Pd<sub>4</sub>Pt<sub>5</sub> intermetallic [I4/mmm, #139] | ML-r2SCAN | imaginary part of the interband dielectric function at 0.5 eV 120
U2NbRh4Sn [R-3m] | ML-r2SCAN | ħω_p (max) 2.13 eV
nickel barium manganese fluoride NiBaMnF<sub>6</sub> [P4<sub>2</sub>nm, #102] | ML-r2SCAN+U shifted to the HSE06 gap | n<sub>o</sub>(589 nm) 1.53
Ir<sub>4</sub>Al<sub>13</sub> intermetallic [C2/m, #12] | ML-r2SCAN (remark: probably metallic, and in good metals electrons carry most of the heat) | minimum lattice contribution to the thermal conductivity 1.15 W/(m·K)
AgGeSiAs<sub>3</sub> [Cm, #8], neutral Ag vacancy defect (v<sub>Ag</sub>) | ML-r2SCAN | change in total supercell magnetisation on introducing a vacancy -0.001 Bohr magnetons
hafnium zirconium manganese germanide Hf<sub>3</sub>Zr<sub>7</sub>Mn<sub>21</sub>Ge<sub>15</sub> [P321, #150] | ML-r2SCAN | J<sub>s</sub> 0.008 T
C20H39N5O7 [P1] | ML-r2SCAN+rVV10 | energy offset between the first and second valence bands 0.131 eV
Na<sub>2</sub>O(111)–Sc(0001) interface | ML-r2SCAN+rVV10 (remark: this method failed a lab check) | Young contact angle θ<sub>Y</sub> 116 degrees
strontium cadmium copper fluoride SrCdCu<sub>2</sub>F<sub>8</sub> [I-4, #82] | ML-r2SCAN shifted to the HSE06 gap | n<sub>o</sub>(589 nm) 1.54
Hf<sub>4</sub>MnAu<sub>2</sub>Ag intermetallic [R-3m, #166] | ML-r2SCAN | Fermi-surface rms average of v<sub>F</sub> 3.70 ×10⁵ m/s
Mg<sub>3</sub>VZn<sub>3</sub> intermetallic [C2/m, #12] | ML-r2SCAN | fraction of incident sunlight absorbed by an opaque specimen 34.2 %
BeAl<sub>2</sub>O<sub>4</sub>(100) [Pnma] contacted by Ti<sub>2</sub>AlN(0001) [P6<sub>3</sub>/mmc] | ML-r2SCAN+rVV10 with HSE06 band edges (remark: this method failed a lab check) | p-type SBH 4.58 eV
Ac2NHSe [I-4m2] | ML-r2SCAN shifted to the HSE06 gap | predicted onset–gap separation (E<sub>onset</sub> − E<sub>gap</sub>) 0.672 eV
CaBe<sub>2</sub>As<sub>2</sub>Se<sub>3</sub>S<sub>4</sub> [C2/m, #12] | ML-r2SCAN | density 3.27 g cm⁻³
Zn<sub>2</sub>SnO<sub>4</sub>(100) [Imma] [spinel (110)] deposited on Si(111) [Fd-3m] | ML-r2SCAN+rVV10 with HSE06 band edges | band offset CBM(Zn<sub>2</sub>SnO<sub>4</sub>) − CBM(Si) -0.50 eV
SrAgSbO<sub>4</sub> [Cmcm, #63] | ML-r2SCAN | band gap E<sub>g</sub> neglecting spin-orbit coupling (r2SCAN) 1.17 eV
glassy Zn<sub>0.8</sub>W<sub>0.11</sub>Si<sub>0.09</sub>O<sub>1.31</sub> | ML-r2SCAN with HSE06's shift (remark: a learned potential made the glass; this method failed a lab check) | refractive index (633 nm) 1.960
Mo<sub>5</sub>Ta intermetallic [Cmmm, #65] | ML-r2SCAN | mean ε2 over 800–2500 nm (interband only, no Drude term) 29.1
Ca<sub>2</sub>AgZnSn<sub>2</sub> intermetallic [P-6m2, #187] | ML-r2SCAN | lowest-energy plasmon 11.8 eV
Al3Ru [P4/nmm] | ML-r2SCAN | V/N 15.7 Å³/atom
lanthanum aluminum chromium selenide La<sub>3</sub>AlCrSe<sub>7</sub> [R3, #146] | ML-r2SCAN+rVV10 shifted to the HSE06 gap | Δn at 589 nm 0.109
Pt<sub>2</sub>Cd<sub>5</sub> intermetallic [Pbam, #55] | ML-r2SCAN | stiffness matrix element C<sub>33</sub> 152 GPa
C<sub>7</sub>O<sub>7</sub>BrS [Pna2<sub>1</sub>, #33] | ML-r2SCAN+rVV10 shifted to the HSE06 gap | birefringence in the long-wavelength limit 0.37
Be2Al2O5 [Imm2] | ML-DD-r2SCANH | smallest vertical gap relative to the band gap E<sub>g</sub>, both from DD-r2SCANH 0.021 eV
ThNCl [P4/nmm], C on N's site, in the growth that favours it most | ML-r2SCAN+rVV10 with HSE06 band edges (remark: further charges may be stable) | formation energy at the VBM for charge state 0 1.57 eV
NiSb<sub>2</sub>(101) [Pnnm]/Ca<sub>4</sub>P<sub>2</sub>O(001) [I4/mmm] junction | ML-r2SCAN+rVV10 | potential step due to the interface dipole 1.91 eV
glassy Zr<sub>0.74</sub>Mg<sub>0.2</sub>La<sub>0.06</sub>O<sub>1.77</sub> | ML-r2SCAN+rVV10 (remark: a learned potential made the glass) | mean bond length 2.139 angstrom
ThWO4 [I41/amd] | ML-r2SCAN+U+rVV10 | magnetic moment per atom 0.001 μB per atom
Eu<sub>2</sub>Ge<sub>2</sub>O<sub>7</sub> [P1, #1] | ML-r2SCAN and HSE06 | highest longitudinal piezoelectric coefficient g 65 mV m/N
yttrium scandium iron silicide Y<sub>23</sub>ScFeSi<sub>7</sub> [P6<sub>3</sub>/mmc, #194] | ML-r2SCAN | imaginary part of the interband dielectric function at 5 eV 6.32
KCl [Fm-3m] | ML-r2SCAN | electron Fröhlich parameter α<sub>e</sub> 3.50
Cs<sub>2</sub>RbZrScSe<sub>2</sub>O<sub>11</sub> [C2/m, #12] | ML-r2SCAN | band gap E<sub>g</sub> neglecting spin-orbit coupling (r2SCAN) 3.76 eV